Approximate values from a learned model for known or invented materials:

BaZnCd2Sn4P8 (I-4) was studied in ML-r2SCANh, where its static dielectric constant equals 14.5.
Within ML-r2SCAN with HSE06 band edges, a Se-for-P substitution in BP (No. 216) (remark: further charges may be stable) is found to have a transition level above valence band (+1/0) of 1.90 eV.
Within ML-r2SCAN+rVV10, Au2SnMoS6 (P21/m) is found to have a plasma frequency of 0.49 eV.
Zr2SiO6 (P-31m) was studied in ML-B3LYP, where its formation energy equals -3.25 eV/atom.
Ba on Sr's site in BaSrMn2O6 (P63/mmc) was studied in ML-r2SCAN with HSE06 band edges (remark: further charges may be stable), where its transition level above valence band (+1/0) equals 0.37 eV.
Within ML-r2SCAN with HSE06's shift, amorphous Si71B17Ba12 oxynitride with 19% N (remark: a learned potential made the glass; this method failed a lab check) is found to have an estimated Tauc gap of 5.62 eV.
Mg3BiSb5(012) (No. 24) was studied in ML-r2SCAN, where its surface energy equals 0.40 J/m2.
Fe60Si9B28P3 glass was studied in ML-r2SCAN (remark: a learned potential made the glass; the modulus is about 15% above a fully relaxed glass's), where its Young's modulus equals 200 GPa.
NpNi4Pt (No. 216) was studied in ML-r2SCAN, where its shear modulus equals 78 GPa.
the junction between AlP and AlGaAs (18.75% Al) on a (001) GaSb substrate was studied in ML-HSE06 + SOC (remark: this method failed a lab check), where its electron barrier from the first layer into the second equals -0.03 eV.
FeSiP (No. 12) was studied in ML-r2SCAN, where its formation energy equals -0.25 eV/atom.
Within ML-r2SCAN, Ti4SnO10 (No. 2) is found to have a bulk modulus of 214 GPa.
Y2Cu2O2TeSe (No. 99) was studied in ML-r2SCAN, where its shear modulus equals 36.8 GPa.
Within ML-HSE06 + SOC, the junction between Cd0.5Mg0.5S0.6875Te0.3125 and CdS on a (110) InP substrate (remark: this method failed a lab check) is found to have an electron barrier from the first layer into the second of -0.61 eV.
Within ML-r2SCAN+rVV10, B9C73N9H9 glass (at.%, mass density 2.647 g cm⁻³) (remark: a learned potential made the glass) is found to have a formation energy of 0.33 eV/atom.
As8Sb14Se78 glass was studied in ML-r2SCAN+D3 (remark: a learned potential made the glass), where its estimated gap without tail states equals 1.24 eV.
K9Sn4Te3Se8S6 (No. 4) was studied in ML-r2SCAN+rVV10, where its mean electron effective mass equals 3.2 m_e.
Within ML-r2SCAN, the HfGe2/CdSe(0001) interface is found to have an interface energy of -0.51 J/m².
Within ML-r2SCAN, TaCoNiIr (No. 47) is found to have a formation energy of -0.39 eV/atom.
The (201) surface of Au8Ga2Sn (C2/m) was studied in ML-r2SCAN, where its surface energy equals 0.68 J/m2.
the junction between β-Ga2O3 and β-AlGaO3 on a (−201) β-Al0.75In0.5Ga0.75O3 substrate was studied in an ML model of a dielectric-dependent hybrid + SOC (remark: this method failed a lab check), where its electron barrier from the first layer into the second equals 0.80 eV.
KTl3Br4(11-20) (No. 160) was studied in ML-r2SCAN+rVV10, where its surface energy equals 0.23 J/m2.
LaAl3N4 (No. 8) was studied in ML-r2SCAN, where its shear modulus equals 56 GPa.
89.5HfO2·10.5Nb2O5 glass was studied in ML-r2SCAN (remark: a learned potential made the glass), where its static dielectric constant equals 20.1.
the Ag(111)/single-layer PbI2 contact was studied in ML-r2SCAN+rVV10, where its unrelaxed work of separation equals 0.40 J/m².
Within ML-r2SCAN, 92.7SnO2·4.2In2O3·3.1SiO2 glass (remark: a learned potential made the glass) is found to have a static dielectric constant of 14.5.
Within ML-r2SCAN+rVV10, LaCeBr4(010) (No. 10) is found to have a surface energy of 0.16 J/m2.
BaSrZn4 (No. 44) was studied in ML-r2SCAN, where its plasma frequency equals 3.71 eV.
A Zn antisite on the Ca site in CaZn4S5 (No. 15) was studied in ML-DD-RSH-CAM (remark: further charges may be stable), where its transition level above valence band (+1/0) equals 0.58 eV.
SrAuBi (P63mc) was studied in ML-r2SCAN, where its phonon-limited resistivity at 300 K equals 69 μΩ cm.
Sr4Cr3O9(100) (No. 36) (from the bulk band edges) was studied in ML-r2SCAN+U, where its ionization energy equals 3.05 eV.
Within ML-r2SCAN, Sr3Al10Cd6In6Ag8 (No. 12) is found to have an estimated band gap of 0.00 eV.